These calculated values have been blurred a little, so none is exact.

For hexagonal BeO(11-20)/cubic Ag2O(110), approximate r²SCAN+rVV10 with HSE06 band edges gives the band offset VBM(BeO) − VBM(Ag2O) as about -3.12 eV.
For Se replacing As or P at the interface of In0.5Ga0.5P grown on GaAs(001) (0.78×10¹⁴ per cm²), the ΔE_seg (GaAs bulk → interface) at the approximate r2SCAN level of theory is about -0.17 eV.
If approximate r²SCAN+rVV10 with HSE06 band edges is used for the 2D heterostructure MoTeSe/ZrS2 (remark: this method failed a lab check: barrier for holes), the resulting band offset VBM(ZrS2) − VBM(MoTeSe) is about -0.8 eV.
The band offset CBM(Mo0.25W0.75Te2) − CBM(MoSTe) that approximate r²SCAN+rVV10 with HSE06 band edges assigns to Mo0.25W0.75Te2 on MoSTe is about -0.3 eV.
Here the transition level (+/−) above Ev for C on O's site next to F on O's site in HfZrO4 (Pc, an ordered alloy) is given by approximate PBE0 as 3.1 eV.
The approximate r²SCAN (VASP, relaxed) dopant segregation energy referenced to the bulk for the boron interstitial at site 3, 1-fold coordinated by Si, in an amorphous Ti0.33Si0.67 contact layer on silicon (sample 4) is -0.68 eV.
Method: approximate r2SCAN; property: energy at the Ga site in the second atomic layer of GaAs relative to the main interface site; structure: Zn replacing Al or Ga at the interface of Al0.5Ga0.5As grown on GaAs(001) (1.56×10¹⁴ per cm²); value: 0.03 eV.
Here the band offset CBM(CaZr0.75Ti0.25O3) − CBM(SrZr0.5Ti0.5O3) for the SrTi0.5Zr0.5O3–CaTi0.25Zr0.75O3 heterointerface, (001) orientation, at the in-plane lattice constant of SrTiO3 (remark: this method failed a lab check: barrier for electrons) is given by approximate dielectric-dependent hybrid with spin–orbit coupling as about 0.1 eV.
For a system consisting of the C–As complex (C(N)–As(N)) in gallium nitride, the approximate r2SCAN pairing energy (As(N)⁰ + C(N)⁻ -> (As(N)-C(N))⁻, > 0 is attractive) is 0.2 eV.
The approximate HSE06 data give the pairing energy (neutral defects, > 0 is attractive) for the vacancy–Mg complex (V(O)–Mg(Al)) in theta-alumina as about 3.72 eV.
Note that the approximate r²SCAN (Ansatz, on a learned potential's structure, coarse mesh) segregation energy per point defect for a (11-22) grain boundary in ruthenium with carbon occupying interstitial position 1 is about -0.78 eV.
The approximate r²SCAN (Ansatz, on VASP's structure, force limit: 0.015) number for the electron SBH shift of an amorphous Ti0.50Si0.50 contact on Si (wide sample 4) with S in place of the Si atom at site 1 in the film (adjacent to 2 Ti and 4 Si) is about 0.05 eV.
Result for the 2D heterostructure Sb2Te2Se/PtS2, approximate r²SCAN+rVV10 with HSE06 band edges level, band offset CBM(Sb2Te2Se) − CBM(PtS2): -0.7 eV.
